Approximate values from a learned model for possibly hypothetical materials (not first-principles results)

When a cubic Ge (110)/orthorhombic Ca₃SiO (100) stack is calculated with ML-r2SCAN+rVV10 with HSE06 band edges, the valence band offset ΔEv (positive if lower in Ca₃SiO) is 0.02 eV.